Estimates, from a fitted model

# ML-estimated formation enthalpy [eV/atom]; ML-estimated bulk modulus B [GPa]; ML-estimated average volume per atom [Å³]; ML-estimated Debye temperature [K]; ML-estimated isotropic shear modulus [GPa]
Ca3Pt: -0.61, 35.8, 30.3, 201, 14.2
GeMo0.3O0.7: -0.99, 88, 15.10, 395, 58
Cd13Ga9: -0.01, 54, 20.8, 194, 18.2
Na3Bi2I3O15: -0.89, 64, 14.03, 301, 29.8
C4Br8N5Cl: 0.27, 10.1, 22.8, 146, 5.2
O5SeZn2: -1.36, 67, 12.91, 344, 29.0
Zn0.9Y0.1O: -2.01, 136, 12.42, 416, 42.5
Ca0.31Sr0.38Cu0.0062Ba0.3038F2: -4.18, 64, 16.19, 360, 31.8
Ag3Bi3Rh3SeS3: -0.30, 82, 20.5, 167, 23.3
Rb5I7: -1.52, 9.8, 49.6, 99.6, 4.18
NdHoBeO4: -3.62, 151, 12.31, 444, 73
LaBiO3: -2.50, 74, 16.50, 264, 34.3
LiF0.5H0.5: -1.80, 43.0, 8.48, 784, 43.0
CaTe2: -1.22, 38.6, 31.8, 217, 22.0
MnSn2Te3S: -0.41, 32.4, 28.2, 171, 16.3
SmFO: -4.18, 131, 14.15, 395, 65
RbMgBiF6: -2.98, 40.4, 15.45, 279, 23.4
NiH2I2O7: -0.69, 36.3, 12.45, 281, 22.4
tetragonal Na5Al3I14 [P4/mnc]: -1.11, 10.1, 39.8, 110, 4.61
Ti3Si: -0.52, 127, 15.87, 436, 70
P2N: -0.04, 45.8, 14.97, 425, 40.7
Ce3Si: -0.49, 37.7, 27.6, 185, 23.8
NaHg4Bi: -0.15, 32.4, 25.9, 94.2, 7.6
Nb2Ir: -0.37, 256, 16.66, 328, 91